Machine-learning estimates, not calculations

monoclinic Ga2O3, substitutional Cl on the O site neighboring substitutional Re on the Ga site by ML-hybrid DFT (HSE06) (remark: shallow levels aren't counted) -> transition level above valence band (+2/+1) 2.96 eV
zinc blende SiGe, substitutional B on the Ge site neighboring substitutional S on the Ge site, ordered alloy phase by estimated hybrid DFT (HSE06) (remark: shallow levels aren't counted) -> transition level above valence band (0/-1) 0.98 eV
monoclinic InGaZnO4 (#10), substitutional La on the In site neighboring substitutional Nb on the Zn site, ordered alloy phase by ML-predicted hybrid DFT (HSE06) (remark: shallow levels aren't counted) -> transition level above valence band (+3/+2) 2.16 eV
monoclinic ZrO2 (#14), substitutional B on the Zr site neighboring substitutional La on the Zr site by ML-hybrid DFT (HSE06) (remark: shallow levels aren't counted) -> transition level above valence band (-1/-2) 1.54 eV
monoclinic HfO2 (P21/c), F on O's site next to Na on Hf's site by ML-estimated hybrid DFT (HSE06) (remark: shallow levels aren't counted) -> transition level above valence band (+2/+1) 0.29 eV
rutile TiO2, substitutional Mo on the Ti site neighboring substitutional Te on the O site by ML-estimated hybrid DFT (HSE06) (remark: shallow levels aren't counted) -> transition level above valence band (+4/+2) 1.29 eV
GaN, Ga vacancy neighboring a vanadium interstitial defect by ML-predicted hybrid DFT (HSE06) (remark: shallow levels aren't counted) -> transition level above valence band (+1/0) 1.46 eV
wurtzite AlN (P63mc), Zn on Al's site next to interstitial Cl by surrogate hybrid DFT (HSE06) (remark: shallow levels aren't counted) -> transition level above valence band (-1/-2) 3.87 eV
beta-SiC, substitutional B on the Si site neighboring a Co interstitial defect by ML-estimated hybrid DFT (HSE06) (remark: shallow levels aren't counted) -> transition level above valence band (+1/0) 1.52 eV
alpha-Al2O3 (R-3c), Ga on O's site next to interstitial Ni by estimated hybrid DFT (HSE06) (remark: shallow levels aren't counted) -> transition level above valence band (-1/-2) 6.43 eV
zinc-blende GaAs (F-43m), W on Ga's site next to a vacancy of Ga by estimated hybrid DFT (HSE06) (remark: shallow levels aren't counted) -> transition level above valence band (+1/0) 0.23 eV
rutile GeO2 (P42/mnm), B on Ge's site next to Fe on Ge's site by ML-hybrid DFT (HSE06) (remark: shallow levels aren't counted) -> transition level above valence band (-1/-2) 1.91 eV
beta-Si3N4, substitutional La on the Si site neighboring substitutional Re on the Si site by ML-hybrid DFT (HSE06) (remark: shallow levels aren't counted) -> transition level above valence band (+1/0) 1.48 eV
cubic diamond (C), B at a substitutional site neighboring a Cr interstitial defect by ML-estimated hybrid DFT (HSE06) (remark: shallow levels aren't counted) -> transition level above valence band (0/-1) 5.04 eV
monoclinic HfZrO4 (#7), substitutional Zn on the Hf site neighboring substitutional Zn on the Hf site, ordered alloy phase by surrogate hybrid DFT (HSE06) (remark: shallow levels aren't counted) -> transition level above valence band (+2/+1) 0.34 eV
Si, Te at a substitutional site neighboring a Fe interstitial defect by estimated hybrid DFT (HSE06) (remark: shallow levels aren't counted) -> transition level above valence band (+1/0) 0.89 eV
2H-MoS2 (P63/mmc), Ni on Mo's site next to O on S's site by estimated hybrid DFT (HSE06) (remark: shallow levels aren't counted) -> transition level above valence band (-1/-2) 1.04 eV
sphalerite (ZnS), substitutional Ti on the Zn site neighboring a Co interstitial defect by ML-predicted hybrid DFT (HSE06) (remark: shallow levels aren't counted) -> transition level above valence band (0/-1) 3.34 eV
AlAs, substitutional F on the As site neighboring substitutional Ge on the Al site by surrogate hybrid DFT (HSE06) (remark: shallow levels aren't counted) -> transition level above valence band (+3/+2) 0.22 eV
2H-WS2 (P63/mmc), C on W's site next to Sc on W's site by estimated hybrid DFT (HSE06) (remark: shallow levels aren't counted) -> transition level above valence band (-2/-3) 1.28 eV
ZnO, substitutional Cu on the Zn site neighboring a Cr interstitial defect by surrogate hybrid DFT (HSE06) (remark: shallow levels aren't counted) -> transition level above valence band (+1/0) 2.16 eV
ZnTe, substitutional Cl on the Te site neighboring substitutional Si on the Zn site by ML-estimated hybrid DFT (HSE06) (remark: shallow levels aren't counted) -> transition level above valence band (+3/+1) 0.51 eV
MgO (Fm-3m), Re on Mg's site next to Ti on Mg's site by surrogate hybrid DFT (HSE06) (remark: shallow levels aren't counted) -> transition level above valence band (+5/+4) 1.41 eV
quartz (SiO2) (#154), substitutional Sb on the Si site neighboring a Fe interstitial defect by ML-hybrid DFT (HSE06) (remark: shallow levels aren't counted) -> transition level above valence band (+1/0) 4.22 eV
rutile SnO2 (#136), substitutional Re on the Sn site neighboring substitutional Zr on the Sn site by ML-estimated hybrid DFT (HSE06) (remark: shallow levels aren't counted) -> transition level above valence band (+3/+2) 1.73 eV
bixbyite In2O3 (#206), substitutional C on the O site neighboring substitutional Te on the O site by estimated hybrid DFT (HSE06) (remark: shallow levels aren't counted) -> transition level above valence band (+6/+4) 1.31 eV
cubic BN (#216), substitutional Cl on the N site neighboring a native B interstitial by surrogate hybrid DFT (HSE06) (remark: shallow levels aren't counted) -> transition level above valence band (0/-1) 5.15 eV
zinc-blende GaP (F-43m), Al on Ga's site next to Cl on P's site by ML-estimated hybrid DFT (HSE06) (remark: shallow levels aren't counted) -> transition level above valence band (+1/0) 1.49 eV
zircon (ZrSiO4), substitutional Li on the Si site neighboring substitutional Ta on the Zr site by ML-predicted hybrid DFT (HSE06) (remark: shallow levels aren't counted) -> transition level above valence band (+2/+1) 0.61 eV